Surrogate-model predictions for possibly hypothetical materials:

Formula, Space group, Method, Remark, Result
Li4CoRuO6, "C2, monoclinic", ML-r²SCAN+U, -, mh 6.2 m_e
"Tl3In/a-HfO2 gate stack, with 2 O/nm² at the interface", -, ML-r2SCAN, a learned potential made the glass, unrelaxed interfacial separation energy per unit area 1.62 J/m2